ML-r2SCAN gives Co4In3Pd2Sc3 in I4/mmm, tetragonal an estimated bandgap energy of 0.0 eV.
ML-r2SCAN predicts that Co3La2Si in R-3m, rhombohedral has an elastic shear modulus of 30 GPa.
ML-r2SCAN gives the (130) surface of O6ScV4 in Cmcm, orthorhombic a work function Φ of 2.5 eV.
ML-HSE06 predicts that In5MgO10 in P1, triclinic has an ion-clamped dielectric constant of 4.4.
ML-r2SCAN gives C4OTi8 in P-4m2, tetragonal (remark: without LO-TO splitting) a highest Γ-point phonon frequency of 690 cm^-1.
ML-r²SCAN+rVV10 with HSE06 band edges predicts that I-4 ZnIn2Te4(100) on Cc Ga2Se3(010) has a barrier height for holes going from ZnIn2Te4 to Ga2Se3 of 0.1 eV.
ML-r2SCAN gives LuO8Rb3V2 in P2_1/m, monoclinic a hole mass of 9 m0.
ML-r2SCAN gives Ba2CaO6Se in Fm-3m, cubic an enthalpy of formation of -2.4 eV/atom.
an ML model of the study of a defect (r²SCAN+rVV10, against HSE06's band edges, with one trapped carrier's self-interaction removed) gives a La atom occupying a Hg lattice site in HgS in P3_221, trigonal (remark: further charges may be stable) a defect formation enthalpy at mid-gap EF under the growth conditions most favourable to the defect of 1.1 eV.
ML-r²SCAN with HSE06 band edges gives Ni on Cu's site in Cu2WO4 in P-1 (remark: further charges may be stable) a (+/0) defect level above the top of the valence band of 1.0 eV.
ML-r2SCAN predicts that the (021) surface of HfAu3 in Pmmn has a Cl adsorption energy (r2SCAN) of -2.1 eV.
ML-r²SCAN+U predicts that CrO4RbTl2 in C2, monoclinic has an enthalpy of formation of -1.6 eV/atom.
ML-r2SCAN predicts that Hf3Sb5Ta2 in R3, rhombohedral has a bulk elastic modulus of 122 GPa.
ML-r2SCAN gives LuHfTaN4 in Cmc21 an ion-clamped dielectric constant of 10.
ML-PBEsol gives Hf2S in Pnnm, orthorhombic a ρ(300 K) of 61 uOhm cm.
ML-r2SCAN gives Ba2Pt22Si3Ti9 in R-3m, rhombohedral a bulk elastic modulus of 163 GPa.